Surrogate-model predictions

compound  method  remark  work of separation [J/m²]
ZrSi2(010)/CaS(100) stack  ML-predicted r²SCAN+rVV10  this method failed a lab check: work of separation  1.05
α-W(100)/HgCdO2(100) stack  ML-predicted r²SCAN+rVV10  this method failed a lab check: work of separation  3.48
NbSb2(20-1)/α-W(100) stack  ML-predicted r²SCAN+rVV10  -  3.2
Pd7Se4(110)/K3Bi(10-10) stack  ML-predicted r²SCAN+rVV10  this method failed a lab check: work of separation  1.09